ML-r2SCAN meta-GGA predicts that a-Al₂O₃ with a largely disordered Ba₃Nb metal gate (remark: a learned potential made the glass) has an unrelaxed work of separation of 2.90 J/m².

ML-r2SCAN meta-GGA gives the (10-12) surface of Zr2Ni3Ga (P63/mmc) a γ_surf of 1.98 J/m².

ML-r2SCAN meta-GGA predicts that neutral Va_O in tetragonal SrGaO(BO₃) (No. 81) (O-rich limit) has a defect formation enthalpy ΔH_f of 4.40 eV.

ML-r2SCAN+rVV10 predicts that orthorhombic Nd₅Ga₂Bi₆ (No. 55) has a G of 32.5 GPa.

an ML model of a dielectric-dependent hybrid + SOC predicts that Ba0.5Sr0.5TiO3/PbHf0.25Ti0.75O3 on SrHf0.25Ti0.75O3(001) (remark: this method failed a lab check) has a conduction band discontinuity ΔE_c (positive if higher in PbHf₀.₂₅Ti₀.₇₅O₃) of -0.03 eV.

ML-r2SCAN+rVV10 gives amorphous Hf₀.₄₇Nb₀.₃₆Zn₀.₁₇Ox (remark: a learned potential made the glass) a formation energy of -3.13 eV/atom.

ML-r2SCAN+rVV10 gives amorphous Ge–Si–Te (20 at.% Ge, 16 at.% Si and 64 at.% Te) (remark: a learned potential made the glass) a formation energy of 0.05 eV/atom.

ML-r2SCAN on a learned potential's paths gives Ba vacancy migration in orthorhombic Ba₂CdTe₃ (No. 62) (ion charge: 1, path: the easiest) an activation energy for migration of 1.15 eV.

ML-HSE06, on the structure from r2SCAN predicts that tetragonal Zr₅Ge₃O₁₆ (No. 81) has a high-frequency dielectric constant (HSE06) of 4.33.

ML-r2SCAN+U gives triclinic Ga₂TcAsO₆ (No. 1) a m_e* of 2.56 m_0.

ML-r2SCAN+rVV10 predicts that 1L-HfS₂ on a Ta₂Se electrode has an unrelaxed work of separation W_sep of 0.38 J/m².

ML-r2SCAN meta-GGA predicts that MgInO2 (Pnnm) (at 300 K) has a k_L (no isotope scattering) of 9.6 W/(m·K).